Neural-network predictions.

Si21.1Na14.7Ba7.3O56.9 glass
functional: ML-r2SCAN+rVV10
remark: a learned potential made the glass
density (d): 3.16 g/cc

non-crystalline hafnium germanium oxide (Hf0.63Ge0.37O2)
functional: ML-r2SCAN+rVV10
remark: a learned potential made the glass
density (d): 7.45 g/cc

gallium-arsenic-antimony glass (26 at.% Ga, 43 at.% As and 31 at.% Sb)
functional: ML-r2SCAN+rVV10
remark: a learned potential made the glass
density (d): 5.52 g/cc

silver-selenium glass (12 at.% Ag and 88 at.% Se)
functional: ML-r2SCAN+rVV10
remark: a learned potential made the glass
density (d): 4.95 g/cc

amorphous Hf63B37 oxynitride with 30% N
functional: ML-r2SCAN+rVV10
remark: a learned potential made the glass
density (d): 7.61 g/cc

Zn26.1Zr8.8Sn7.1O58 glass
functional: ML-r2SCAN+rVV10
remark: a learned potential made the glass
density (d): 5.81 g/cc

B22.2Zr8.1Si6.7O63 glass
functional: ML-r2SCAN+rVV10
remark: a learned potential made the glass
density (d): 2.83 g/cc

amorphous Ga24S76
functional: ML-r2SCAN+rVV10
remark: a learned potential made the glass
density (d): 2.69 g/cc

W15.7Y11.6Ta2.4O70.4 glass
functional: ML-r2SCAN+rVV10
remark: a learned potential made the glass
density (d): 6.00 g/cc

amorphous Co44B48Si8
functional: ML-DFT (r2SCAN)
remark: a learned potential made the glass
density (d): 6.78 g/cc

Hf23Mg6.5Si3.6Y2.9O64 glass
functional: ML-r2SCAN+rVV10
remark: a learned potential made the glass
density (d): 7.66 g/cc

non-crystalline cobalt-boron-phosphorus (74 at.% Co, 18 at.% B and 8 at.% P)
functional: ML-DFT (r2SCAN)
remark: a learned potential made the glass
density (d): 8.10 g/cc

amorphous Fe60B12Si10P18
functional: ML-DFT (r2SCAN)
remark: a learned potential made the glass
density (d): 6.48 g/cc

Ti17.8Al11Ta5.5O65.8 glass
functional: ML-r2SCAN+rVV10
remark: a learned potential made the glass
density (d): 4.59 g/cc

amorphous Zn57Si24W19 oxide
functional: ML-r2SCAN+rVV10
remark: a learned potential made the glass
density (d): 5.04 g/cc

Ti23.8Te6.5Bi3.7O66 glass
functional: ML-r2SCAN+rVV10
remark: a learned potential made the glass
density (d): 4.90 g/cc

non-crystalline cobalt-lanthanum-carbon (77 at.% Co, 10 at.% La and 13 at.% C)
functional: ML-DFT (r2SCAN)
remark: a learned potential made the glass
density (d): 7.98 g/cc

amorphous Ta86Si14 oxide
functional: ML-r2SCAN+rVV10
remark: a learned potential made the glass
density (d): 6.73 g/cc

Si24.3La10.9O64.9 glass
functional: ML-r2SCAN+rVV10
remark: a learned potential made the glass
density (d): 3.76 g/cc

non-crystalline nickel-aluminum-phosphorus (69 at.% Ni, 23 at.% Al and 8 at.% P)
functional: ML-DFT (r2SCAN)
remark: a learned potential made the glass
density (d): 7.22 g/cc

amorphous W53Sr47 oxide
functional: ML-r2SCAN+rVV10
remark: a learned potential made the glass
density (d): 5.59 g/cc

Hf24Sr14.1O62 glass
functional: ML-r2SCAN+rVV10
remark: a learned potential made the glass
density (d): 7.44 g/cc

non-crystalline ZrAlSiHfOx (Zr:Al:Si:Hf = 75:15:7:3)
functional: ML-r2SCAN+rVV10
remark: a learned potential made the glass
density (d): 5.15 g/cc

amorphous Zn73Si17W10 oxide
functional: ML-r2SCAN+rVV10
remark: a learned potential made the glass
density (d): 5.24 g/cc